A fitted model's guesses for materials that may not exist (not calculations):

## PtTe/1L PdS$_{2}$ contact
ML-r²SCAN+rVV10 with HSE06 band edges results
remark: this method failed a lab check
n-type Schottky barrier: 0.83 eV